Estimated by a model fitted to DFT

Task: estimate the surrogate r2SCAN+rVV10 result for I4/mmm TiGa3(112) on C2/c BiVO4(010) (remark: this method failed a lab check: work of separation).
Answer: work of separation 1.49 J/m^2

Task: estimate the surrogate r2SCAN+rVV10 result for an YB4(001)/Pd(100) stack.
Answer: work of separation 3.97 J/m^2

Task: estimate the surrogate r2SCAN+rVV10 result for a SiC(110) [F-43m]/Na2S(110) stack.
Answer: work of separation 1.03 J/m^2

Q: What does surrogate r2SCAN+rVV10 give for a Cr2AlC(0001)/CdF2(111) stack (remark: this method failed a lab check: work of separation)?
A: The work of separation is 2.13 J/m^2.

Q: What does surrogate r2SCAN+rVV10 give for a Ta2GaC(0001)/4H SiC(0001)B stack (remark: this method failed a lab check: work of separation)?
A: The work of separation is 5.57 J/m^2.

Task: estimate the surrogate r2SCAN+rVV10 result for a Mo2C(101)/Cr(110) stack.
Answer: work of separation 4.2 J/m^2

Task: estimate the surrogate r2SCAN+rVV10 result for a HfRu(100)/In2Si2O7(010) stack (remark: this method failed a lab check: work of separation).
Answer: work of separation 3.34 J/m^2

Task: estimate the surrogate r2SCAN+rVV10 result for an Ir(100)/Pd3Sn(100) stack.
Answer: work of separation 4.27 J/m^2

Task: estimate the surrogate r2SCAN+rVV10 result for a ThSe(100)/YbHg(100) stack.
Answer: work of separation 1.2 J/m^2

Task: estimate the surrogate r2SCAN+rVV10 result for a Hf5Ge3(10-11)/NbRu(111) stack.
Answer: work of separation 4.28 J/m^2

Task: estimate the surrogate r2SCAN+rVV10 result for a Ti5Se4(110)/K2HgO2(001) stack (remark: this method failed a lab check: work of separation).
Answer: work of separation 0.29 J/m^2

Q: What does surrogate r2SCAN+rVV10 give for I41/amd Sn(100) on Pm-3m YbHg(110)?
A: The work of separation is 1.72 J/m^2.